According to ML-r2SCAN, the (11-22) face of Tl2MoO6 (thallium molybdenum oxide) [P63/mcm] has an ionization energy of 7.20 eV.

According to ML-r2SCAN, the (10-11) face of La2O2(O2) [P-3m1] has an ionization energy of 4.90 eV.

At the ML-r²SCAN+rVV10 level, the Ag2GeSeS2 (201) surface [Cc] shows an ionization energy of 5.77 eV.

According to ML-r²SCAN+rVV10, the (010) face of NaAg2NbS4 (sodium silver niobium sulfide) [Ama2] has an ionization energy of 5.52 eV.

At the ML-r²SCAN+U+rVV10 level, the (100) face of TiMnO4(OH) [P21/c] shows an ionization energy of 7.34 eV.

At the ML-r2SCAN level, the (10-1) face of Ra3RuO6 (radium ruthenium oxide) [P21/c] shows an ionization energy of 3.87 eV.

According to ML-r2SCAN, the (021) surface of LaNbO4 [Pbcn] has an ionization energy of 7.00 eV.

At the ML-r²SCAN+rVV10 level, the RuAsTe (110) surface [P21/c] shows an ionization energy of 5.06 eV.

At the ML-r²SCAN+U level, the (0001) surface of Cu2Mn3O8 [R-3m] shows an ionization energy of 6.06 eV.

According to ML-r2SCAN, the (101) surface of Ga3HgBiTeO10 [C2/c] has an ionization energy of 6.74 eV.

At the ML-r²SCAN+U level, the (001) face of Pb3WO6 (lead tungsten oxide) [C2/c] shows an ionization energy of 6.13 eV.

According to ML-r2SCAN, the BiPdSbO6 (10-11) surface [P312] has an ionization energy of 6.31 eV.

At the ML-r²SCAN+rVV10 level, the (010) surface of Mg3Be2Si5P10 [Pna21] shows an ionization energy of 5.51 eV.

According to ML-r²SCAN+rVV10, the Hf2N2O (011) surface [Immm] has an ionization energy of 5.64 eV.

According to ML-r2SCAN, the (10-14) face of BaMgTe2 (barium magnesium telluride) [R-3m] has an ionization energy of 4.57 eV.

According to ML-r2SCAN, the (100) face of CaSc2Te4 (calcium scandium telluride) [Pnma] has an ionization energy of 4.84 eV.

According to ML-r²SCAN+D4, the (010) face of ZnSb2 (zinc antimonide) [Pna21] has an ionization energy of 4.67 eV.

At the ML-r2SCAN level, the (10-2) face of BaSrAlF7 (barium strontium aluminum fluoride) [P21/c] shows an ionization energy of 8.29 eV.

According to ML-r2SCAN, the (201) face of SrCaAgF5 (strontium calcium silver fluoride) [C2] has an ionization energy of 5.83 eV.

According to ML-r²SCAN+rVV10, the (118) surface of LuAgS2 [I41/amd] has an ionization energy of 5.05 eV.

At the ML-r²SCAN+rVV10 level, the (11-20) face of KTaTe2 (potassium tantalum telluride) [R3m] shows an ionization energy of 3.37 eV.

At the ML-r2SCAN level, the (130) face of MgThS3 (magnesium thorium sulfide) [Cmcm] shows an ionization energy of 5.38 eV.

According to ML-r2SCAN, the Ga2Si2S7 (110) surface [C2/m] has an ionization energy of 6.60 eV.

At the ML-r2SCAN level, the Ba3Sr9La4Al12O36 (10-1) surface [C2/m] shows an ionization energy of 4.65 eV.